Machine-learning estimates, not calculations

Q: What does ML-HSE06 give for B migration by the vacancy mechanism in ZrO2 [P21/c] (monoclinic, on Zr's site, paired with a vacancy of Zr, charge -5)?
A: The migration energy is 2.55 eV.

Q: What does ML-predicted r2SCAN give for Sc_Si with a neighbouring V_Si in the -2 charge state in SiC (3C)?
A: The migration barrier is 3.92 eV.

Q: What does surrogate r2SCAN give for interstitial iron diffusion in Ge [Fd-3m] (diamond-cubic, charge +2)?
A: The migration enthalpy is 0.43 eV.